Estimates for ideal, clean interfaces

Compound  Method  Work of interfacial separation [J m⁻²]
hexagonal CdS(0001)A deposited on orthorhombic SrCaSi(001)  surrogate r2SCAN+rVV10  1.43